Surrogate-model predictions for known or invented materials (not calculations):

ML-r2SCAN meta-GGA run on orthorhombic ZrTiAg4O6 [No. 26] finished: maximum polar LO phonon wavenumber = 759 cm^-1
ML-r²SCAN+rVV10 and r²SCAN run on trigonal BiSiTe3 [No. 162] finished: maximum polar LO phonon wavenumber = 394 cm^-1